Rough figures, taken from calculations and perturbed at random

| Formula | Symmetry | System | Theory | Remark | Result |
|---|---|---|---|---|---|
| wurtzite gallium nitride | P6₃mc | Sn–Sn complex (Sn_Ga–Sn_Ga) | approximate DFT-HSE06 | - | transition level ε(2+/+) measured down from the CBM 0.07 eV |
| zinc-blende indium phosphide | - | H–Se complex (Hᵢ–Se_P) | approximate DFT-HSE06 | - | association energy for (Se_P-Hᵢ)•• from Se_P• + Hᵢ• (positive means attraction) -0.58 eV |
| β-gallium oxide | - | Fe–Cl complex (Fe_Ga–Cl_O) | approximate DFT-HSE06 | - | association energy for neutral defects (positive means attraction) 1.36 eV |
| lanthanum oxide (La₂O₃) | P3̄m1 | migration of the N_O–V_O pair, hexagonal, q = -1 | approximate DFT-HSE06 | At the highest saddle the closed shell isn't the lowest electronic state | migration barrier in the (0 0 1) plane 1.51 eV |
| MgO | Fm-3m | F on O's site next to a vacancy of Mg | approximate DFT-HSE06 | - | association energy for (F_O-V_Mg)× from F_O• + V_Mg′ (positive means attraction) 1.03 eV |
| 4H-silicon carbide | P6₃mc | P–F complex (P_C–F_C) | approximate DFT-HSE06 | at or just beyond a band edge in HSE06 | transition level ε(0/−) measured down from the CBM 0.71 eV |
| diamond cubic silicon | Fd3̄m | Te–B complex (Te_Si–B_Si) | approximate DFT-HSE06 | - | association energy for EF = Ev + Eg/2 (positive means attraction) 0.84 eV |
| sapphire (alumina) | - | Al vacancy | approximate DFT-HSE06 | the host may rearrange around v_Al(+1); v_Al can rearrange into a lower defect | transition level ε(+/0) measured from the VBM 1.11 eV |